# Surrogate-model predictions

At the ML-r2SCAN level, trigonal RbHf2N3 (space group P-3m1) shows a net magnetic moment of 0.00 μB/atom.
According to ML-r²SCAN shifted to the HSE06 gap, tetragonal Sr3Ag2Y2O5S2 (space group I4/mmm) has an onset of direct absorption at 10 per μm of 3.9 eV.
According to ML-r2SCAN, Be2MgPbS4 (space group I-4) (at 300 K) has a lattice thermal diffusivity of 1.5 mm²/s.
According to ML-HSE06, TlGaSe2 (space group C2/c) has an electronic polarisability of 18 Å³ per formula unit.
At the ML-HSE06 level, TlAl3S5 (space group Cc) shows a refractive index of 2.2.
According to ML-r2SCAN, Ba12Na2CoNiAu4 (space group R3) has a density of 4.8 g/cm³.
At the ML-HSE06 level, rhombohedral SrCrMn(PO4)3 (space group R-3) shows a birefringence of 0.04.
At the ML-r2SCAN level, tetragonal Y3Zn6GaGe3Pt2 (space group P4/nmm) shows an elastic constant (C13) of 77 GPa.